Crystal, Theory, Interfacial energy [J/m²]
MgPd/GaP (110) contact, ML-r²SCAN, 0.77
HfGe on AlGaN2(10-10), ML-r²SCAN, 0.72
ErBi/AlGaAs2 (001) contact, ML-r²SCAN, 0.14
YZn/diamond (111) contact, ML-r²SCAN, 2.39